These calculated values have been blurred a little, so none is exact.

Approximate r2SCAN+rVV10 with HSE06 band edges predicts the band offset VBM(GaS) − VBM(ZrSe3) for the ZrSe3/GaS vdW heterojunction (remark: this method failed a lab check: barrier for holes) to be -1.42 eV.
System: interstitial C in C (Fd-3m); functional: approximate HSE; (−/2−) CTL above the VBM: 4.76 eV.
The approximate r²SCAN energy barrier for three-dimensional migration for vacancy-mediated C diffusion on the O sublattice in rutile TiO2 (net charge 0) (remark: The test that the top is a first-order saddle didn't settle) is 2.0 eV.
The impurity energy in bulk GaAs relative to bulk germanium that approximate HSE assigns to interstitial Na at the GaAs/Ge(001) interface (1.55×10¹⁴ cm⁻²) is 0.22 eV.
If you need the E(impurity in Ge) − E(impurity in Si) for O as an interstitial at the interface of Ge on Si(110) (1.59×10¹⁴ per cm²), approximate HSE gives 1.5 eV.
